# Values estimated by a neural network for known or invented materials (not simulated directly)

Crystal & Symmetry & Theory & Predicted band gap E_g [eV] \\
\hline
tetragonal F₈Na₂PaRb & I4̄m2, No. 119 & ML-HSE06 hybrid DFT & 6.62 \\
monoclinic NaO₉V₄ & Pc, No. 7 & ML-HSE06 hybrid DFT & 2.02 \\
rhombohedral Cu₃Te₈ & R3̄, No. 148 & ML-HSE06 hybrid DFT & 0.00 \\
Sb2Te5 & P-1 & ML-HSE06 hybrid DFT & 0.71 \\